A fitted model's guesses for real and hypothetical materials (not first-principles results):

CdS (10-10) covered by TiSb2 by ML-DFT (r2SCAN) -> interfacial energy 0.39 J m⁻²
melt-quenched amorphous Al0.52Sc0.33Si0.15O1.575 by ML-DFT (r2SCAN) (remark: a learned potential made the glass) -> formation energy per atom (ΔEf) -3.28 eV/atom
rock-salt LiI (110) on spinel ZnAl2S4 (110) by ML-r2SCAN+rVV10 (remark: this method failed a lab check) -> work of separation (WoS) 0.43 J m⁻²
ErHgSn(11-20) in P63mc by ML-DFT (r2SCAN) -> surface formation energy 0.85 J m⁻²
Cu2TlBi2(100) in P4/nmm by ML-r2SCAN+rVV10 -> work function φ 4.13 eV
Y2CuIrN2 in Pmmm by ML-DFT (r2SCAN) -> formation energy per atom -1.10 eV/atom
Ac3Fe5Te4Pb2O21 in P4/nmm by ML-r2SCAN+U and HSE06 -> static εr 28.6
melt-quenched amorphous Si0.76Zn0.22Ca0.02OxNy (N/(N+O) = 0.43) by ML-r2SCAN with HSE06's shift (remark: a learned potential made the glass; this method failed a lab check) -> estimated Tauc gap 4.41 eV
P-4m2 InGaSb2(100) [zincblende (110)] on Fm-3m CaF2(111) by ML-r2SCAN+rVV10 (remark: this method failed a lab check) -> work of separation (WoS) 0.28 J m⁻²
CsY3Ti5Al4Te6 in C2 by ML-DFT (r2SCAN) -> shear modulus 23.1 GPa
Ga3AsSe3 in Pmn21 by ML-hybrid DFT (HSE06) -> estimated band-gap energy 1.39 eV
bilayer HfZrS6 by ML-r2SCAN+rVV10 (remark: this method failed a lab check) -> reversible work of separation per unit interface area 0.325 J m⁻²
Mn4Ge2C in Pmma, (100) surface by ML-RPBE -> ΔE_H (RPBE) -0.43 eV
BiZnCl4 in P4/nnc by ML-hybrid DFT (HSE06) -> estimated band-gap energy 3.91 eV
melt-quenched amorphous Ti0.69Pb0.31O1.69 by ML-DFT (r2SCAN) (remark: a learned potential made the glass) -> total dielectric constant (electronic + ionic) 29.7
P63/mmc SrIn2P2(0001) on Fd-3m Ge(100), fit 2 by ML-r2SCAN+rVV10 with HSE06 band edges -> valence band step from Ge to SrIn2P2 -0.22 eV